## B2P2O7F2 [Pna21]
ML-r2SCAN meta-GGA results
electron effective mass m*: 0.62 m_0

## Ag37Pb2 [P-3]
ML-r2SCAN meta-GGA results
bulk elastic modulus: 94 GPa

## Hg2Ga2O5 [Pbca]
ML-HSE06 hybrid DFT results
ΔHf: -1.13 eV per atom

## AgPdAuO4 [Imma]
ML-r2SCAN meta-GGA results
static k value: 14.3

## Ba2ZrO4 [I4/mmm], Al on the Zr site, Δμ at the growth limit of lowest defect ΔHf
ML-r²SCAN with HSE06 band edges results
remark: further charges may be stable
E_form (EF at midgap): 0.10 eV

## Sr2Sc5N8(011) surface [P2/m]
ML-r2SCAN meta-GGA results
work function Φ: 2.93 eV

## Au3Cd [Immm]
ML-r2SCAN meta-GGA results
predicted energy band gap: 0.00 eV

## Ti3Al deposited on a-HfO2, interfacial oxygen 4.5 nm⁻²
ML-r2SCAN meta-GGA results
remark: a learned potential made the glass
rigid work of separation: 3.67 J/m2

## Ga4C2OS [P-1], Mn on the Ga site
ML-HSE06 hybrid DFT results
remark: further charges may be stable
trap level Et − Ev (0/−): 1.24 eV

## TmMg3Bi2(11-21) surface [P-62m]
ML-r2SCAN meta-GGA results
γ_surf: 0.48 J/m2

## Y5Co2O12 [P-6m2]
ML-r2SCAN meta-GGA results
predicted energy band gap: 0.00 eV

## BiCo2GaS6 [P21/m]
ML-r2SCAN meta-GGA results
effective hole mass: 1.17 m_0

## CsScF4 [Pmmn]
ML-r2SCAN meta-GGA results
electronic part of the relative permittivity (εel): 2.26

## Cs2Pt(BrO3)6 [R-3]
ML-HSE06 hybrid DFT results
predicted energy band gap: 4.11 eV

## Sn9Sb6As3Ru2Rh [Cm]
ML-HSE06 hybrid DFT results
predicted energy band gap: 0.00 eV

## ZrSnW2N6 [C2/c]
ML-r²SCAN+rVV10 results
predicted energy band gap: 1.31 eV